Every entry in this file is a machine-learned estimate of what the listed functional would return, not a calculated or measured result. Some random noise has been added.

For one Ta atom in place of a host Si atom next to an empty Ge lattice site in SiGe, ordered as zinc blende (the real alloy is random) (remark: all defects neutral), estimated HSE06 gives the defect-pair binding energy as 3.2 eV.
Estimated r2SCAN segregation energy (dopant energy at the best interface site minus that inside the semiconductor) for interstitial Zr at the junction of Zn (hcp) and Ge(001) (remark: an idealized interface): -3.07 eV.
The estimated r2SCAN+rVV10 data give the relaxed film-substrate work of separation for a film of Cu(111) on TiO2-ended SrTiO3(001) (cubic perovskite structure) with 1.3e15 atoms/cm² of Al at the interface (remark: this method failed a lab check: a work of adhesion's change between two substrates) as about 1.29 J/m2.
The predicted work of separation after relaxation for an overlayer of Ti(0001) on Al-ended 211 MAX-type Ti2AlC(0001) with F impurities at 1.1e15 cm⁻² at the buried interface (remark: not checked against measurements), using estimated r2SCAN, is 0.1 J/m2.
Method: estimated HSE06; property: incremental interstitial binding energy; structure: an interstitial S atom attached to a cluster of four As substituted next to a vacancy in Si (Fd-3m) (remark: all defects neutral); value: 1.2 eV.
Q: What is the estimated HSE06 neutral complex binding energy for the nearest-neighbour pair of Ca substituting for Ge and substitutional Pd on the Si site in SiGe (F-43m)? A: 2.3 eV.
The estimated r2SCAN prediction for the work of separation (relaxed, with the impurity staying on whichever surface gives the lower energy) of an interface holding Cl at a coverage of 0.17 ML between TiN(001) and RuSi(110) (caesium chloride structure) (remark: not checked against measurements) is 0.1 J/m2.
